compound  symmetry  functional  predicted band gap Eg [eV]
BaAl2B24C3  R3m  ML-r²SCAN  1.21
Y2Zn2O5  Pc  ML-r²SCAN  2.36